- hexagonal ordered Cs0.5Rb0.5O (P-62m, hexagonal): ML-r2SCAN+rVV10 distance to the next conduction band 0.38 eV
- rhombohedral Y2SiAt2 (R-3m, rhombohedral): ML-r2SCAN+rVV10 distance to the next conduction band 2.36 eV
- Na4Y3ScS8 (R-3m): ML-DFT (r2SCAN) distance to the next conduction band 0.05 eV
- rhombohedral ScAl2CON (R-3m, rhombohedral): ML-DFT (r2SCAN) distance to the next conduction band 0.35 eV
- monoclinic barium cobalt bismuth oxide (BaCoBi2O7) (C2, monoclinic): ML-DFT (r2SCAN) distance to the next conduction band 1.56 eV
- orthorhombic RbNb6O15F (Amm2, orthorhombic): ML-DFT (r2SCAN) distance to the next conduction band 0.12 eV
- triclinic C11H8ClN3O (P-1, triclinic): ML-r2SCAN+rVV10 distance to the next conduction band 0.05 eV
- monoclinic cesium potassium tungsten sulfide (CsKWS4) (P21/m, monoclinic): ML-r2SCAN+rVV10 distance to the next conduction band 0.07 eV
- Ca6Ge2NF (Fm-3m): ML-DFT (r2SCAN) distance to the next conduction band 0.00 eV
- orthorhombic actinium zinc hydride (AcZnH5) (Cmcm, orthorhombic): ML-DFT (r2SCAN) distance to the next conduction band 0.55 eV
- cubic hafnium iron ruthenium silicide (HfFeRuSi) (F-43m, cubic): ML-r2SCAN+rVV10 distance to the next conduction band 0.03 eV
- tetragonal Ca4BiPO (I4mm, tetragonal): ML-DFT (r2SCAN) distance to the next conduction band 0.32 eV
- Li2AcBO4 (I-42m): ML-DFT (r2SCAN) distance to the next conduction band 1.15 eV
- orthorhombic Mg2Ti3CdGa6O18 (Imma, orthorhombic): ML-DFT (r2SCAN) distance to the next conduction band 0.04 eV
- monoclinic IrTeI (P21/m, monoclinic): ML-r2SCAN+rVV10 distance to the next conduction band 0.34 eV
- orthorhombic magnesium lead oxide (MgPbO3) (Cmcm, orthorhombic): ML-DFT (r2SCAN) distance to the next conduction band 2.97 eV
- orthorhombic C2Tl2S4Sn (P212121, orthorhombic): ML-r2SCAN+rVV10 distance to the next conduction band 0.01 eV
- tetragonal niobium rhodium arsenide (Nb4Rh5As5) (I-4, tetragonal): ML-DFT (r2SCAN) distance to the next conduction band 0.10 eV
- Cs6KRbAg4As2P2 (P-1): ML-r2SCAN+rVV10 distance to the next conduction band 0.30 eV
- triclinic C6H8FeU4O3 (P-1, triclinic): ML-r2SCAN+rVV10 distance to the next conduction band 0.06 eV
- cubic strontium tantalum oxide (Sr2Ta2O7) (Fd-3m, cubic): ML-r2SCAN+rVV10 distance to the next conduction band 0.02 eV
- rhombohedral Ba3H2Si2O6 (R-3m, rhombohedral): ML-r2SCAN+rVV10 distance to the next conduction band 0.11 eV
- triclinic C15H12S2O (P-1, triclinic): ML-r2SCAN+rVV10 distance to the next conduction band 0.09 eV
- In2LiNbO6 (P21/c): ML-DFT (r2SCAN) distance to the next conduction band 0.38 eV